Values estimated by a neural network for materials that may not exist:

Mg1 O6 Si1 Y2 (Cmc2_1, #36) by ML-HSE06 hybrid DFT -> formation energy from the elements -3.33 eV/atom
NaZnAlS3 (Pmn21), Zn on Na's site by ML-r2SCAN+rVV10 with HSE06 band edges (remark: further charges may be stable) -> E(+1/0) - E_VBM 3.28 eV
1L MoSSe (S side down) on a Mg(10-10) electrode by ML-r2SCAN+rVV10 with HSE06 band edges (remark: this method failed a lab check) -> Schottky barrier height for electrons 0.27 eV
Ge1 O2 (Cc, #9), Ge antisite on the O site by ML-r2SCAN with HSE06 band edges (remark: further charges may be stable) -> E(+1/0) - E_VBM 2.99 eV
In0.1875Al0.125Ga0.6875As/In0.3125Ga0.6875As0.8125P0.1875 interface on GaAs(001) by ML-HSE06 + spin-orbit coupling (remark: this method failed a lab check) -> conduction band offset (In0.3125Ga0.6875As0.8125P0.1875 relative to In0.1875Al0.125Ga0.6875As) -0.12 eV
Fd-3m Si(110) on P21/c Ba3As14(010), fit 2 by ML-r2SCAN+rVV10 with HSE06 band edges -> valence band offset (Si relative to Ba3As14) 0.52 eV
Fe1 La4 Sn1 (C2/m, #12), (001) surface plane by ML-r2SCAN meta-GGA -> E_surf 0.66 J/m²
In(TeO3)Cl (P21/c) by ML-r2SCAN+rVV10 -> effective mass of electrons 1.29 m0